# Neural-network predictions for possibly hypothetical materials

formula, symmetry, system, theory, remark, result
Bi₂O₄Sr, "C2/m, No. 12", "Pb_Bi defect, at the defect's most favorable μ limit", ML-r2SCAN+rVV10 with HSE06 band edges, further charges may be stable, defect formation energy at mid-gap 0.42 eV
K2MgSn2Se6, C2/m, -, ML-r2SCAN+rVV10, without LO-TO splitting, ω_max(Γ) 260 1/cm
V(110) on CaMoO4(001) (scheelite structure), -, -, ML-r2SCAN+rVV10, this method failed a lab check, work of separation 2.80 J m-2
amorphous Co37Fe48La15, -, -, ML-r2SCAN, a learned potential made the glass; the modulus is about 15% above a fully relaxed glass's, Young's modulus E 89 GPa